Values estimated by a neural network.

Within ML-HSE06, CaNaK₂Cl₅ in C2/m is found to have an estimated band gap of 6.57 eV. Within ML-r2SCAN, a dilute Sc solute in W in Im-3m is found to have a heat of solution from its element of 0.17 eV. Co2Si-type Ni₂Si(210) with a Rh(001) overlayer was studied in ML-r2SCAN+rVV10 (remark: this method failed a lab check), where its work of separation equals 4.71 J/m². amorphous Si75Ta25 oxynitride with 19% N was studied in ML-r2SCAN+rVV10 (remark: a learned potential made the glass), where its density equals 3.96 g/cm³.